ML-r2SCAN and r2SCAN+rVV10 predicts that IrCuS₂ (space group R3̄m, #166) has a high-frequency dielectric constant of 10.3.

ML-r2SCAN+rVV10 with HSE06 band edges predicts that Pm-3m KMgH3(110) on F-43m GaP(110) has a band offset VBM(KMgH₃) − VBM(GaP) of -2.17 eV.

ML-r2SCAN predicts that Ba2Ca4Ti11Ni5 (space group P42/mnm) has a predicted energy gap of 0.00 eV.

ML-r2SCAN+U predicts that a (111̄) slab of Mn₅Li₂O₁₀ (space group P1̄, #2) (from the bulk band edges) has a VBM depth below vacuum of 5.89 eV.

ML-r2SCAN+U+rVV10 gives MnCo₇O₁₆ (space group P3̄m1, #164) an enthalpy of formation of -0.95 eV atom⁻¹.

ML-r2SCAN predicts that Tl₄Ca₂BSb₂N₂F₁₅ (space group P1̄, #2) has a static ε_r of 12.2.

ML-r2SCAN predicts that amorphous SiO2/HfO2 with an oxide layer of Sc, at 3.6×10¹⁴ cations/cm² (remark: a learned potential made the glass; this method failed a lab check; the HfO2 is largely crystalline) has a change in threshold voltage of -0.118 V.

ML-r2SCAN gives LiNaF4 (space group Cmc21) a clamped-ion permittivity ε_∞ computed with the r2SCAN functional of 2.41.

ML-r2SCAN+rVV10 gives an orthorhombic YGe₃(010)/antifluorite Rh₂P(100) junction (remark: this method failed a lab check) a separation work of 4.64 J/m2.

ML-r2SCAN+rVV10 gives Cu₂Rb₂Ge₂Se₅ (space group P1̄, #2) an enthalpy of formation of -0.64 eV atom⁻¹.

ML-r2SCAN+rVV10 and HSE06 predicts that CaCsSb₃Te₆ (space group R3m, #160) has a high-frequency dielectric constant of 15.6.

ML-r2SCAN+rVV10 with HSE06 band edges predicts that the cubic Ta₃Al₂C(110)/orthorhombic Sr₃Sn₂O₇(100) interface (remark: this method failed a lab check) has an electron Schottky barrier of -0.13 eV.

ML-r2SCAN+rVV10 predicts that a Cd(0001)/IrO₂(110) (rutile structure) stack (remark: this method failed a lab check) has an ideal work of separation (W_sep) of 1.95 J/m2.

ML-r2SCAN+rVV10 gives NbSiGa₄ (space group Pm, #6) a predicted energy gap of 0.00 eV.

ML-r2SCAN predicts that a (112̄4) slab of GaCd₂Pd (space group P6₃/mmc, #194) has a work function Φ of 4.21 eV.

ML-r2SCAN predicts that a (110) slab of SnZr₂Sc (space group Cmcm, #63) has a surface energy σ of 1.41 J/m2.